# Predictions of a model fitted to DFT for materials that may not exist

amorphous B62Y31Si7 oxynitride with 29% N
functional: ML-r2SCAN with HSE06's shift
remark: a learned potential made the glass; this method failed a lab check
estimated optical band gap (Tauc): 4.8 eV

TaN(100) (Fm-3m)/AlGaN2(010) (Pmc21) [wurtzite (10-10)]
functional: ML-r2SCAN+rVV10 with HSE06 band edges
remark: this method failed a lab check
barrier height Φ_Bn: 1.9 eV

MgZn2Se3 in Cc, V on Mg's site
functional: ML-hybrid DFT (HSE06)
remark: further charges may be stable
charge-state transition level (0/+1) referenced to the VBM: 1.4 eV

CaHfO3/LaAl0.5Lu0.5O3 on SrTiO3(001)
functional: an ML model of a dielectric-dependent hybrid with spin–orbit coupling
remark: this method failed a lab check
valence band offset ΔE_v (positive if lower in the second layer): -0.6 eV